Surrogate-model predictions

{"formula": "4H-SiC", "case": "nearest-neighbour configuration of a single Li atom replacing C and a vacancy on the Si sublattice", "xc": "surrogate HSE06", "remark": "shallow levels aren't counted", "position of the +2/+1 level above the VBM [eV]": 0.07}
{"formula": "wurtzite BeO", "case": "Ge_Be-Ni_i pair", "xc": "ML-HSE06", "remark": "shallow levels aren't counted", "(+3/+2) level measured from the valence band maximum [eV]": 2.48}